Estimates for ideal, clean interfaces

At the estimated r2SCAN+rVV10 level, P2_1/c MoO2(100) with a P-6m2 WC(10-10) overlayer shows an interfacial work of separation of 2.09 J/m².
According to estimated r2SCAN+rVV10, Pnma Pt2Ge3(100) with a P3_121 IrGe4(0001) overlayer has an interfacial work of separation of 2.74 J/m².
At the estimated r2SCAN+rVV10 level, F-43m YNiSb(110) with a Fm-3m Ag(100) overlayer (remark: this method failed a lab check: work of separation) shows an interfacial work of separation of 1.8 J/m².
According to estimated r2SCAN+rVV10, F-43m LiZnN(110) with a P-6m2 TaN(10-11) overlayer (remark: this method failed a lab check: work of separation) has an interfacial work of separation of 3.47 J/m².
At the estimated r2SCAN+rVV10 level, Pmmn Cu3Ge(001) on R-3m SrNiF6(11-20) (remark: this method failed a lab check: work of separation) shows an interfacial work of separation of 1.59 J/m².
At the estimated r2SCAN+rVV10 level, Fm-3m PbSe(100) with a P4_2/mnm MgF2(100) overlayer shows an interfacial work of separation of 0.24 J/m².
According to estimated r2SCAN+rVV10, P6_3/mmc Ti2AlN(0001) with an Im-3m V(110) overlayer has an interfacial work of separation of 4.94 J/m².
According to estimated r2SCAN+rVV10, P4/mmm TiAl(110) on Pnma Ca2Ge(001) (remark: this method failed a lab check: work of separation) has an interfacial work of separation of 1.43 J/m².